# A fitted model's guesses for known or invented materials

compound & symmetry & system & theory & remark & result \\
\hline
C$_{14}$H$_{20}$O$_3$S & C2, #5 & - & ML-r²SCAN+rVV10 & - & distance to the next conduction band 0.12 eV \\
Ga$_3$TaPd$_{12}$ & P4/mmm, #123 & - & ML-DFT-r2SCAN & - & volume 14.7 Å³ per atom \\
GdAl$_2$Cu$_3$Au & P$\bar{3}$1m, #162 & - & ML-DFT-r2SCAN & - & absorption of a small sphere in water (400 to 700 nm) 20.7 μm²/μm³ \\
FeAl$_5$ & I4/mcm, #140 & V$_{Al}$[0], Al-rich & ML-DFT-r2SCAN & - & unrelaxed formation energy 1.48 eV \\
Br$_4$ICl$_3$ & Cmm2, #35 & - & ML-r²SCAN+rVV10 & - & estimated least direct gap with spin-orbit coupling 1.71 eV \\
Sr$_2$SnS$_3$F$_2$ & Pnma, #62 & - & ML-DFT-r2SCAN & - & highest longitudinal phonon frequency at gamma 422 cm-1 \\
Ti$_4$ScAlRu$_2$ & P$\bar{6}$m2, #187 & - & ML-DFT-r2SCAN & - & states at the Fermi level 0.689 per eV per atom \\
Ti2RuIrGe2 & Pmc21 & - & ML-DFT-r2SCAN & - & states at the Fermi level 0.650 per eV per atom \\
BaZnSe$_2$ & Pmc2$_1$, #26 & Li$_{Zn}$, in the growth that favours it most & ML-r²SCAN+rVV10 with HSE06 band edges & further charges may be stable & formation energy with Fermi level at valence band top (charge -1) 0.80 eV \\
Y$_2$Ni$_3$ZnSi$_4$ & P$\bar{4}$m2, #115 & - & ML-DFT-r2SCAN & - & interband ε2 (0.75 eV) 30.1 \\
ordered HfAs$_{0.5}$Sb$_{0.5}$ & P4mm, #99 & - & ML-DFT-r2SCAN & - & lowest plasmon 18.0 eV \\
InDySb2 & Pna21 & - & ML-r²SCAN, of the electrons alone, at long wavelengths & - & birefringence 0.162 \\
GaTi2TaO8 & P21/m & - & ML-r²SCAN and HSE06 & - & strongest infrared line's intensity 2885 km/mol \\
Ba2LaZr3AsO8 & P4/nmm & - & ML-r²SCAN shifted to the HSE06 gap & - & refractive index at 589 nm 2.52 \\
BaCd2(PO4)2 & P21/c & - & ML-r²SCAN+U & - & vibrational free energy (1000 K) -227 meV/atom \\
La$_2$Ir$_4$Al$_3$As & P$\bar{4}$m2, #115 & - & ML-DFT-r2SCAN & - & elastic constant (C44) 44.2 GPa \\
Al$_4$Ni$_3$Pd$_4$Pt & Cmcm, #63 & - & ML-DFT-r2SCAN & - & permittivity at 633 nm (ε2) 19.6 \\
Al$_{0.375}$In$_{0.625}$Sb/Al$_{0.5625}$In$_{0.4375}$Sb heterojunction grown on InAs(001) & - & - & ML-HSE06 + spin-orbit coupling & - & estimated second layer's gap 1.07 eV \\
Fr$_2$KNa$_4$TlBr$_8$ & P2/m, #10 & - & ML-r²SCAN+rVV10 shifted to the HSE06 gap & - & efficiency of an ideal solar cell 0.5 μm thick by direct absorption 0.0 % \\
Co$_2$V$_8$O$_{15}$ & C2/c, #15 & - & ML-DFT-r2SCAN & - & states at Fermi level 0.197 per eV per atom \\
Ti$_7$Bi$_8$Te$_{17}$ & C2/m, #12 & - & ML-r²SCAN+D4 & - & Young's modulus 43.1 GPa \\
K$_3$BeH$_8$ & I$\bar{4}$2m, #121 & - & ML-r²SCAN shifted to the HSE06 gap & - & Abbe number 17.6 \\
Sr$_5$PdPt & P2$_1$/m, #11 & - & ML-DFT-r2SCAN & - & absorption of a small sphere in water (700 to 1350 nm) 7.65 μm²/μm³ \\
Sr$_6$BaZr(YbO$_3$)$_6$ & P$\bar{1}$, #2 & at 300 K & ML-DFT-r2SCAN & - & median speed (heat carriers) 2.73 km/s \\